Surrogate-model predictions

cubic PbS(110) on cubic pyrochlore Ca₂Nb₂O₇(110) was studied in estimated r²SCAN+rVV10, where its interface separation energy equals 0.5 J/m².

Within estimated r²SCAN+rVV10, tetragonal YSi₂(001) on hexagonal Pt₂B(0001) is found to have an interface separation energy of 3.4 J/m².

tetragonal HfH₂(101) on orthorhombic Hf₃AlN(021) was studied in estimated r²SCAN+rVV10, where its interface separation energy equals 3.2 J/m².

trigonal HfS₂(0001) on SiC(110) [F-43m] was studied in estimated r²SCAN+rVV10, where its interface separation energy equals 0.4 J/m².

Within estimated r²SCAN+rVV10, orthorhombic WTe₂(001) on tetragonal Ba₄Sb₂O(001) (remark: this method failed a lab check: work of separation) is found to have an interface separation energy of 0.5 J/m².

P-3m1 La2O3(01-11) on Fm-3m HgF2(111) was studied in estimated r²SCAN+rVV10, where its interface separation energy equals 2.1 J/m².

Within estimated r²SCAN+rVV10, cubic LaSn₃(111) on hexagonal ZnO(0001)A (remark: this method failed a lab check: work of separation) is found to have an interface separation energy of 2.5 J/m².

Within estimated r²SCAN+rVV10, bct In(001) on monoclinic Ir₄Si₅(001) is found to have an interface separation energy of 2.3 J/m².

Within estimated r²SCAN+rVV10, P63mc MgTe(10-10) on P42/mnm TiO2(101) is found to have an interface separation energy of 0.6 J/m².

the Ti-terminated Ti₃SiC₂(0001) (312 MAX type)–Pd(001) interface was studied in estimated r²SCAN+rVV10 (remark: this method has passed no lab check, and failed one on pairs that react), where its work of interfacial separation per unit area equals 5.8 J/m².

Within estimated r²SCAN+rVV10, I4/mcm Pt3Ge(112) on P63/mmc V2GaC(0001) is found to have an interface separation energy of 5 J/m².

Within estimated r²SCAN+rVV10, cubic ErSb(100) on half-Heusler DyNiSb(110) (remark: this method failed a lab check: work of separation) is found to have an interface separation energy of 1.5 J/m².

Within estimated r²SCAN+rVV10, B2 HoHg(110) on orthorhombic Ru₂Si(100) is found to have an interface separation energy of 3.6 J/m².

Within estimated r²SCAN+rVV10, Pm-3m ScPt3(110) on Fm-3m InTe(100) is found to have an interface separation energy of 2.3 J/m².

Within estimated r²SCAN+rVV10, hexagonal WC(10-11) on trigonal Sm₂O₂Se(01-11) (remark: this method failed a lab check: work of separation) is found to have an interface separation energy of 2.1 J/m².

Within estimated r²SCAN+rVV10, P63/mmc Os(10-10) on P4/nmm SnO(001) (remark: this method failed a lab check: work of separation) is found to have an interface separation energy of 1.9 J/m².

orthorhombic SrSn(111) on orthorhombic AuSn₄(010) was studied in estimated r²SCAN+rVV10, where its interface separation energy equals 1 J/m².

Within estimated r²SCAN+rVV10, cubic LuS(100) on hexagonal ZnO(11-20) (remark: this method failed a lab check: work of separation) is found to have an interface separation energy of 2.3 J/m².

Within estimated r²SCAN+rVV10, α-Ge₃N₄(10-10) on trigonal GeO₂(01-11) is found to have an interface separation energy of 1.5 J/m².

Within estimated r²SCAN+rVV10, face-centered cubic Rh(110) on cubic Ba₃SnO(110) is found to have an interface separation energy of 2.1 J/m².

Within estimated r²SCAN+rVV10, cubic SiGe(110) on hexagonal K₃P(0001) is found to have an interface separation energy of 0.7 J/m².

Within estimated r²SCAN+rVV10, cubic MgAu(110) on tetragonal BaTiO₃(110) (remark: this method failed a lab check: work of separation) is found to have an interface separation energy of 1.2 J/m².

Within estimated r²SCAN+rVV10, rhombohedral B₁₃C₂(01-12) on trigonal BaZnO₂(0001) (remark: this method failed a lab check: work of separation) is found to have an interface separation energy of 2.3 J/m².

P21/m TaSe3(001) on Pm-3m CuAu3(110) was studied in estimated r²SCAN+rVV10, where its interface separation energy equals 1.2 J/m².

A15 W(110) on pyrochlore Bi₂Ru₂O₇(110) was studied in estimated r²SCAN+rVV10, where its interface separation energy equals 4.4 J/m².

Within estimated r²SCAN+rVV10, hexagonal Ru(10-10) on tetragonal SnF₄(001) (remark: this method failed a lab check: work of separation) is found to have an interface separation energy of 0.7 J/m².

Pm-3n V3Ge(110) on R-3m RbLaO2(10-14) was studied in estimated r²SCAN+rVV10 (remark: this method failed a lab check: work of separation), where its interface separation energy equals 1.7 J/m².

P6/mmm LaGa2(10-11) on Im-3m Fe(100) was studied in estimated r²SCAN+rVV10, where its interface separation energy equals 2.8 J/m².

Pm-3m ScPt3(111) on Fm-3m Pb(110) was studied in estimated r²SCAN+rVV10, where its interface separation energy equals 2.3 J/m².

P6/mmm MgB2(0001) on P4/nmm PaAs2(001) was studied in estimated r²SCAN+rVV10, where its interface separation energy equals 2.5 J/m².

Within estimated r²SCAN+rVV10, P63/mmc Co(0001) on P6/mmm ZrB2(0001) is found to have an interface separation energy of 5.1 J/m².

Within estimated r²SCAN+rVV10, tetragonal Mo₂N(100) on inverse perovskite Ti₃AlN(100) is found to have an interface separation energy of 4.7 J/m².